compound	method	remark	predicted Tauc gap [eV]
TiO₂–MgO glass (83 mol% TiO₂, 17 mol% MgO)	ML-r²SCAN with HSE06's shift	a learned potential made the glass; this method failed a lab check	4.09
amorphous Sb20Ge14Se47Te19	ML-r²SCAN with HSE06's shift	a learned potential made the glass; this method failed a lab check	1.23
Zr₀.₃₇Hf₀.₃₃Sr₀.₃O₀.₈₃N₀.₅₈ glass	ML-r²SCAN with HSE06's shift	a learned potential made the glass; this method failed a lab check	3.31
HfO₂–SiO₂–Al₂O₃ glass (43.4 mol% HfO₂, 42.3 mol% SiO₂, 14.3 mol% Al₂O₃)	ML-r²SCAN with HSE06's shift	a learned potential made the glass; this method failed a lab check	5.98
B₂O₃-Y₂O₃ glass (molar ratio 66:34)	ML-r²SCAN with HSE06's shift	a learned potential made the glass; this method failed a lab check	6.63
Y₂O₃–TiO₂ glass (85.2 mol% Y₂O₃, 14.8 mol% TiO₂)	ML-r²SCAN with HSE06's shift	a learned potential made the glass; this method failed a lab check	4.67
amorphous Zr14Sb17S49Mg20	ML-r²SCAN with HSE06's shift	a learned potential made the glass; this method failed a lab check	1.90
amorphous Ge87Mo13 oxide	ML-r²SCAN with HSE06's shift	a learned potential made the glass; this method failed a lab check	4.65
amorphous Al90Fe10 oxide	ML-r²SCAN with HSE06's shift	a learned potential made the glass; this method failed a lab check	4.40
Ta₂O₅–SrO–HfO₂–Nb₂O₅ glass (23.9 mol% Ta₂O₅, 37.4 mol% SrO, 33.5 mol% HfO₂, 5.2 mol% Nb₂O₅)	ML-r²SCAN with HSE06's shift	a learned potential made the glass; this method failed a lab check	4.85
amorphous Hf54Ga46 oxide	ML-r²SCAN with HSE06's shift	a learned potential made the glass; this method failed a lab check	4.95
Pb₂₀As₁₂Te₆₈ glass (at.%)	ML-r²SCAN with HSE06's shift	a learned potential made the glass; this method failed a lab check	0.60
amorphous Si54Fe28B18 oxide	ML-r²SCAN with HSE06's shift	a learned potential made the glass; this method failed a lab check	4.88
Al₁₆Sb₉P₃₆Se₃₉ glass (at.%)	ML-r²SCAN with HSE06's shift	a learned potential made the glass; this method failed a lab check	1.48
MgO–ZrO₂ glass (77 mol% MgO, 23 mol% ZrO₂)	ML-r²SCAN with HSE06's shift	a learned potential made the glass; this method failed a lab check	5.09
amorphous Sn70Ga23W7 oxide	ML-r²SCAN with HSE06's shift	a learned potential made the glass; this method failed a lab check	2.80
Ti₁₃V₉Te₄₉Se₂₉ glass (at.%)	ML-r²SCAN with HSE06's shift	a learned potential made the glass; this method failed a lab check	0.94
Sn₆₄Sb₃₆ glass (at.%)	ML-r²SCAN with HSE06's shift	a learned potential made the glass; this method failed a lab check	0.27
amorphous W92Zr8 oxynitride with 45% N	ML-r²SCAN with HSE06's shift	a learned potential made the glass; this method failed a lab check	2.94
amorphous Ta66Mo18Al16 oxide	ML-r²SCAN with HSE06's shift	a learned potential made the glass; this method failed a lab check	4.24
Al₅₅Ga₃₂Ge₆S₇ glass (at.%)	ML-r²SCAN with HSE06's shift	a learned potential made the glass; this method failed a lab check	1.64
amorphous Al65Y23Sr12 oxynitride with 12% N	ML-r²SCAN with HSE06's shift	a learned potential made the glass; this method failed a lab check	4.74
Ta₂O₅–HfO₂–Ga₂O₃ glass (33.3 mol% Ta₂O₅, 55.1 mol% HfO₂, 11.6 mol% Ga₂O₃)	ML-r²SCAN with HSE06's shift	a learned potential made the glass; this method failed a lab check	4.86
Bi₃₁Ge₃₂S₃₇ glass (at.%)	ML-r²SCAN with HSE06's shift	a learned potential made the glass; this method failed a lab check	0.73
amorphous Mg52La48 oxynitride with 56% N	ML-r²SCAN with HSE06's shift	a learned potential made the glass; this method failed a lab check	2.65
amorphous Si54Ba32Na14 oxide	ML-r²SCAN with HSE06's shift	a learned potential made the glass; this method failed a lab check	5.84
amorphous Hf73Al16Si11 oxynitride with 13% N	ML-r²SCAN with HSE06's shift	a learned potential made the glass; this method failed a lab check	4.47
amorphous Si46Al54	ML-r²SCAN with HSE06's shift	a learned potential made the glass; this method failed a lab check	1.75
amorphous Si61Y22Mg17 oxynitride with 8% N	ML-r²SCAN with HSE06's shift	a learned potential made the glass; this method failed a lab check	5.83
amorphous Si60Bi20B14Zr6 oxide	ML-r²SCAN with HSE06's shift	a learned potential made the glass; this method failed a lab check	4.87
Hf₀.₉₆B₀.₀₄O₀.₄₄N₁.₀₃ glass	ML-r²SCAN with HSE06's shift	a learned potential made the glass; this method failed a lab check	2.93
In₁₀Ge₂₁Si₂₇Te₄₂ glass (at.%)	ML-r²SCAN with HSE06's shift	a learned potential made the glass; this method failed a lab check	0.60